Estimates, from a fitted model

ML-estimated volume per atom [Å³]:
Sr2C5AsO8NH8: 11.0
Tl4YSm3Se7: 29
Zn3As4H6O6: 13.5
Zr2CdS4I26: 41
NbS8Se2Fe: 23
Tb6In5Ag12: 21
ErNb6Ga5: 17.6
NaEu3O4: 15.6